# Output of a DFT surrogate for real and hypothetical materials

[ML-r2SCAN+rVV10] film of tetragonal Cu2HgGeS4 (001) on cubic RbCl (100) (remark: this method failed a lab check): work of separation = 0.36 J m-2
[an ML model of a dielectric-dependent hybrid+SOC] β-Ga1.5In0.5O3/β-Al1.25In0.25Ga0.5O3 heterojunction grown on β-Al0.75Ga1.25O3(001) (remark: this method failed a lab check): CBO (second layer − the first layer) = 1.07 eV
[ML-r2SCAN+D3] amorphous Ge7Sb67Se26 (remark: a learned potential made the glass): per-atom formation energy = -0.03 eV atom⁻¹
[ML-r2SCAN+rVV10] amorphous Ta38Te17Se16S29 (remark: a learned potential made the glass): energy of formation ΔEf = -0.71 eV atom⁻¹